Estimates for ideal, clean interfaces

the orthorhombic W2C(010)/tetragonal Nb3Si(110) interface was studied in ML-r²SCAN+rVV10, where its work of separation (WoS) equals 5.79 J m-2.
the rhombohedral Pt2Te3(0001)/tetragonal Ti5Se4(110) interface was studied in ML-r²SCAN+rVV10, where its work of separation (WoS) equals 0.56 J m-2.
Within ML-r²SCAN+rVV10, the tetragonal Ta3B2(110)/tetragonal BAsO4(100) interface (remark: this method failed a lab check: work of separation) is found to have a work of separation (WoS) of 4.03 J m-2.
the cubic PdAs2(100)/tetragonal In(101) interface was studied in ML-r²SCAN+rVV10, where its work of separation (WoS) equals 1.37 J m-2.